The (10-12) facet of Ag2 Hg1 O4 Ti1 in #164 was studied in ML-r2SCAN meta-GGA, where its IP equals 5.58 eV.
Within an ML model of a dielectric-dependent hybrid+SOC, SrSn0.75Ge0.25O3/NaSbO3 on BaTiO3(001) (remark: this method failed a lab check) is found to have a valence band step from NaSbO3 to SrSn0.75Ge0.25O3 of 0.15 eV.
Tin incorporated on the bismuth sublattice (SnBi) in As1 Bi1 O3 in #9 was studied in ML-r²SCAN with HSE06 band edges (remark: further charges may be stable), where its acceptor ionization energy (0/-) equals 1.55 eV.
Within ML-HSE06 hybrid DFT, chlorine incorporated on the sulfur sublattice (ClS) in B2 S6 Sr3 in #12 (remark: further charges may be stable) is found to have an ε(+/0) − Ev of 2.46 eV.
Within ML-r²SCAN with HSE06 band edges, aluminum incorporated on the barium sublattice (AlBa) in As2 Ba1 Zn2 in #70 (growth conditions most conducive to defect formation) (remark: further charges may be stable) is found to have a formation energy with the Fermi level at midgap of 1.73 eV.
Within ML-r²SCAN+U, Ba2 Ni1 O6 Te1 in #12 is found to have an electron effective mass m* of 0.48 mₑ.
Within ML-r²SCAN+rVV10, I4/mmm WSi2(101) on R-3m Sb2Te2Se(0001) (remark: this method failed a lab check) is found to have a W_sep of 0.61 J/m².
The (10-12) facet of Fe6 Ga8 Mg5 Pt2 in #164 was studied in ML-r2SCAN meta-GGA, where its WF equals 4.04 eV.
Within ML-r²SCAN+U, a neutral O vacancy in AcRuO3 in Pnma (O-rich) is found to have a defect formation energy of 4.37 eV.
Within ML-r²SCAN+rVV10, Ba3Ag6Ge5Te14S2 in P-1 is found to have a predicted electronic band gap of 0.52 eV.
Within ML-r²SCAN+rVV10, Cd1 Ga4 Sb4 Se1 in #160 is found to have a shear modulus G of 30.6 GPa.
Within ML-r2SCAN meta-GGA, Ga5 Mg1 Pt5 Tl1 in #82 is found to have a shear modulus G of 38.7 GPa.
Ba1 Ca3 Co1 in #194 was studied in ML-r2SCAN meta-GGA, where its plasma frequency equals 1.92 eV.
Within an ML model of a dielectric-dependent hybrid+SOC, β-Ga2O3/β-Al0.5In0.5GaO3 on β-Al0.25Ga1.75O3(−201) (remark: this method failed a lab check) is found to have a valence band step from β-Al0.5In0.5GaO3 to β-Ga2O3 of -0.43 eV.
the TcSi–a-ZrO2 interface was studied in ML-r2SCAN meta-GGA (remark: a learned potential made the glass), where its unrelaxed work of adhesion equals 1.59 J/m².
Gd2 O7 Sn2 in #12 was studied in ML-r²SCAN, with HSE06's ε∞, where its static relative permittivity equals 10.4.
Within ML-r2SCAN meta-GGA, Ba2 Cu1 Mo1 O6 in #2 is found to have a shear modulus G of 47.8 GPa.
ScNiPdZn in F-43m was studied in ML-r2SCAN meta-GGA, where its bulk modulus B0 equals 137 GPa.
Co1 In1 Mg1 in #47 was studied in ML-r2SCAN meta-GGA, where its shear modulus G equals 43.9 GPa.
Au1 Cl1 F3 P1 in #62 was studied in ML-r2SCAN meta-GGA, where its mh equals 1.45 mₑ.
Within ML-r²SCAN with HSE06's shift, a-Al33.2Si3.9Nb1.5O61.4 (remark: a learned potential made the glass; this method failed a lab check) is found to have a predicted Eg (Tauc) of 4.73 eV.
Within ML-r2SCAN meta-GGA, Ta5Nb6Mo in Cmmm is found to have a predicted electronic band gap of 0.00 eV.
the TaB (001) (Cmcm)/TbSbO4 (110) (I41/amd) contact was studied in ML-r²SCAN+rVV10 with HSE06 band edges (remark: this method failed a lab check; 4f levels left out), where its Schottky barrier to the conduction band equals 0.46 eV.
Within ML-r²SCAN on a learned potential's paths, Ge migration by the vacancy mechanism in SrYAl2Zn2Ge4 in R3m (path: the easiest) is found to have a migration barrier Em of 0.86 eV.